Values estimated by a neural network for real and hypothetical materials (not calculations):

With ML-r²SCAN, we obtain for Sr8NiPt2Au (space group Cmmm) a visible light transmission (VLT) through a 10 nm film of 46 %.
Calculations on Mn2BiCr3Se8 (space group R-3m) with ML-r2SCAN shifted to the HSE06 gap yield an energy at which direct absorption first reaches 10 per micrometre of 1.9 eV.
Calculations on AuPd2Pt (space group Cmcm) with ML-r²SCAN yield a SOC-corrected cohesive energy of 4.3 eV/atom.
With ML-r2SCAN+rVV10, we obtain for Y4MoAsTe2 (space group P2/m) an average interband dielectric loss factor ε″ over the 800–2500 nm band of 10.
With ML-r2SCAN+rVV10, we obtain for SrZn2Sb2 (space group P-3m1) a Debye temperature of 202 K.
With ML-r²SCAN, we obtain for HfTa2Si2 (space group F222) a vt of 3.2 km/s.
With ML-r²SCAN, we obtain for Ca2Rh2Cu (space group C2/c) an imaginary part of the interband dielectric function at 1.25 eV of 25.
Calculations on Cs3TaO4 (space group Imm2) with ML-r2SCAN shifted to the HSE06 gap yield an energy at which direct absorption first reaches 1 per micrometre of 5.8 eV.